Within ML-HSE06, CuBa8P5 (I-4, tetragonal) is found to have an estimated band gap of 1.40 eV.
SnTiHfO6 (Cm, monoclinic) was studied in ML-r2SCAN, where its bulk modulus equals 197 GPa.
PdBaS2 (I41/amd, tetragonal) was studied in ML-r2SCAN, where its hole mass equals 1.82 m_e.
A neutral N vacancy defect in Ca4ScC2N (R3m, rhombohedral) (N-rich) was studied in ML-r2SCAN, where its formation energy equals 3.01 eV.